Surrogate-model predictions

hexagonal Ti2InN(0001) with a hexagonal Be(10-11) overlayer
functional: surrogate r2SCAN+rVV10
work of separation: 4.46 J/m²

Pm-3m BaMoO3(100) on Amm2 BaTiO3(100)
functional: surrogate r2SCAN+rVV10
remark: this method failed a lab check: work of separation
work of separation: 2.93 J/m²

orthorhombic BaZnOS(011) with a hexagonal WC(10-11) overlayer
functional: surrogate r2SCAN+rVV10
remark: this method failed a lab check: work of separation
work of separation: 1.74 J/m²

cubic Cr(100) with a cubic LaMg(100) overlayer
functional: surrogate r2SCAN+rVV10
work of separation: 1.98 J/m²

cubic RaF2(111) with an orthorhombic Ag3AsS4(010) overlayer
functional: surrogate r2SCAN+rVV10
work of separation: 1.17 J/m²

cubic HoHg(110) with a cubic PrHg(110) overlayer
functional: surrogate r2SCAN+rVV10
work of separation: 2.16 J/m²

monoclinic As2Te3(100) with an orthorhombic FeB(001) overlayer
functional: surrogate r2SCAN+rVV10
remark: this method failed a lab check: work of separation
work of separation: 1.01 J/m²

cubic Pb(111) with a tetragonal Hf2Ge(211) overlayer
functional: surrogate r2SCAN+rVV10
work of separation: 1.86 J/m²

orthorhombic As2O5(100) with a cubic TiC(100) overlayer
functional: surrogate r2SCAN+rVV10
remark: this method failed a lab check: work of separation
work of separation: 1.95 J/m²

rhombohedral SrCN2(01-12) with a hexagonal Ti3Se4(10-10) overlayer
functional: surrogate r2SCAN+rVV10
remark: this method failed a lab check: work of separation
work of separation: 1 J/m²

Pa-3 FeS2(100) on P-4m2 InGaP2(100) [zincblende (110)]
functional: surrogate r2SCAN+rVV10
work of separation: 1.05 J/m²

tetragonal ZnF2(101) with a trigonal HfS2(0001) overlayer
functional: surrogate r2SCAN+rVV10
work of separation: 0.25 J/m²

orthorhombic Nb5B6(010) with an orthorhombic Zr2Se(100) overlayer
functional: surrogate r2SCAN+rVV10
work of separation: 2.82 J/m²

cubic GaN(110) with a tetragonal BaNb4O6(100) overlayer
functional: surrogate r2SCAN+rVV10
remark: this method failed a lab check: work of separation
work of separation: 2.1 J/m²

tetragonal Ta2Ni(110) with a tetragonal NbAs(001) overlayer
functional: surrogate r2SCAN+rVV10
work of separation: 5.01 J/m²

tetragonal NiSi3P4(100) with a rhombohedral Ga2O3(01-12) overlayer
functional: surrogate r2SCAN+rVV10
work of separation: 1.11 J/m²